Q: What does ML-HSE06 give for As3 In1 O12 Sc2 (space group Imma)?
A: The electronic permittivity is 3.36.

Q: What does ML-HSE06 give for RbCrI3 (space group C2/c)?
A: The electronic permittivity is 3.84.

Task: estimate the ML-r2SCAN result for rubidium uranium sulfide (Rb2US4) (space group I4/mmm).
Answer: electronic permittivity by r2SCAN 6.45

Q: What does ML-r2SCAN and PBEsol+U give for Cl1 Er1 Mo1 O4 (space group C2/m)?
A: The electronic permittivity is 3.62.

Task: estimate the ML-r2SCAN result for intermetallic NbPtGa (space group F-43m).
Answer: electronic permittivity 23.2

Task: estimate the ML-r2SCAN result for Cs1 Cu1 Si1 Te4 (space group P2_1/c).
Answer: electronic permittivity by r2SCAN 7.71

Q: What does ML-r2SCAN give for K1 La2 O12 Sb3 W1 (space group P1)?
A: The electronic permittivity by r2SCAN is 4.69.

Task: estimate the ML-r2SCAN result for Cu2GaAlSe4 (space group P2221).
Answer: electronic permittivity 8.1

Q: What does ML-B3LYP give for Zn2SiSe4 (space group I-4)?
A: The electronic permittivity is 6.19.

Q: What does ML-r2SCAN give for ordered MgSnAs0.5Sb1.5 (space group P4)?
A: The electronic permittivity is 13.3.

Q: What does ML-r2SCAN+rVV10 and HSE06 give for C5H5ClN4 (space group Cmce)?
A: The electronic permittivity is 2.99.

Task: estimate the ML-r2SCAN and r2SCAN+rVV10 result for Ag2 Mg1 S2 Se2 Sn1 (space group C2).
Answer: electronic permittivity 6.68